# Estimates from a network trained on simulations for known or invented materials

Calculations on F-43m SiGe(110) on I4/m Ba2CaWO6(112) with ML-r2SCAN+rVV10 (remark: this method failed a lab check) yield an ideal work of separation of 1.64 J m⁻².